La8Cu3NiGe12 (#115) by ML-r²SCAN => reflectance at a wavelength of 633 nm 49.2 %
CaY2Pt3 (P4/mmm) by ML-r²SCAN => reflectance at a wavelength of 633 nm 61.8 %
Sc3Mg2Ru (P4/mmm) by ML-r²SCAN => reflectance at a wavelength of 633 nm 55.9 %
IrNiPdPt (#119) by ML-r²SCAN => reflectance at a wavelength of 633 nm 75.1 %
YSc2Ga6Pd6 (#123) by ML-r²SCAN => reflectance at a wavelength of 633 nm 58.5 %
Ag4Ge8Bi3As (#131) by ML-r²SCAN => reflectance at a wavelength of 633 nm 74.5 %
La2RhCu2 (#12) by ML-r²SCAN => reflectance at a wavelength of 633 nm 53.1 %
Ca6Al3Ga9Si3Ag19 (#166) by ML-r²SCAN => reflectance at a wavelength of 633 nm 66.0 %
Ca2Ga2NiRh3 (Pc) by ML-r²SCAN => reflectance at a wavelength of 633 nm 58.8 %
MgAlTlAgSe4 (P2/m) by ML-r²SCAN => reflectance at a wavelength of 633 nm 20.2 %
Ba2AuAl6 (#164) by ML-r²SCAN => reflectance at a wavelength of 633 nm 59.3 %
Ni5Al3Si5 (Cmme) by ML-r²SCAN => reflectance at a wavelength of 633 nm 46.8 %
Ti3ZrC4 (#139) by ML-r²SCAN => reflectance at a wavelength of 633 nm 46.9 %
Rh4Ir3Cu (#12) by ML-r²SCAN => reflectance at a wavelength of 633 nm 79.3 %
VNiGa (P63/mmc) by ML-r²SCAN => reflectance at a wavelength of 633 nm 55.5 %
Ni3AlGe2 (P-3m1) by ML-r²SCAN => reflectance at a wavelength of 633 nm 54.0 %